# Values estimated by a neural network for possibly hypothetical materials (not first-principles results)

ML-r2SCAN+rVV10 with HSE06 band edges run on Ag2CdGeSe4 in I-42m, F on Se's site, in the growth that favours it most (remark: further charges may be stable) finished: formation energy with Fermi level in mid gap = 1.10 eV